body-centered cubic tantalum, dilute limit of Ca doping by ML-DFT (r2SCAN) → heat of solution ΔH_sol from the pure element 3.01 eV
SrMo2O6 (space group P-1) by ML-PBEsol+U (remark: without LO-TO splitting) → highest Γ-point phonon frequency 809 cm^-1
Mg31NiO16S16 (space group C2) by ML-r2SCANh → heat of formation -2.26 eV/atom
GaTi2Nb2N3 (space group P63/mmc) by ML-DFT (r2SCAN) → intraband plasma frequency 2.09 eV
interface of β-AlGaO3 with β-Al1.5In0.25Ga0.25O3, pseudomorphic on β-Al0.25Ga1.75O3(−201) by an ML model of a dielectric-dependent hybrid + spin-orbit coupling (remark: this method failed a lab check) → E_c(β-Al1.5In0.25Ga0.25O3) - E_c(β-AlGaO3) 0.17 eV
LiSiC (space group P-3m1), (10-12) surface by ML-DFT (r2SCAN) → surface energy per unit area 1.00 J/m²
Cu2ZnGa2S5 (space group Cm) by ML-DFT (r2SCAN) → κ_L (avg., isotopically pure, 300 K, r2SCAN-BTE) 10.5 W/m-K
Li14Ge3Bi2Te7O9 (space group P-1) by ML-r2SCAN and r2SCAN+rVV10 → total (electronic + ionic) dielectric constant 14.8